Compound	Space group	Method	Result
CuIn5Se4S4	P-42m, No. 111	ML-r²SCAN+rVV10 shifted to the HSE06 gap	estimated onset above band gap 0.085 eV
Fe2PdAg	P4/mmm, No. 123	ML-r2SCAN	highest plasma frequency 6.70 eV
Mo2Te5	C2/c, No. 15	ML-r²SCAN+rVV10	states at Fermi level 0.245 per eV per atom
LaMgAlS4	Imma, No. 74	ML-r²SCAN shifted to the HSE06 gap	estimated onset above band gap 0.878 eV